Estimates, from a fitted model

# ML-estimated average atomic volume [Å³/atom]; ML-estimated incompressibility [GPa]; ML-estimated thermal conductivity [W/(cm K)]
Cr2KLiO7 = 14.82 23.6 0.0172
Li6O7Sn2 = 9.92 91 0.052
C4Cl2IKO4 = 20.3 9.1 0.0162
CdH6C1.6F0.4SNCl = 12.31 16.0 0.0096
BaNaYGe2S7 = 24.2 36.4 0.0079
Ca2H4MgS10V2 = 18.35 35.8 0.0119
Ho2O14SZr4 = 12.34 164 0.0258
As2CuRb2Se7Si = 28.4 19.7 0.0057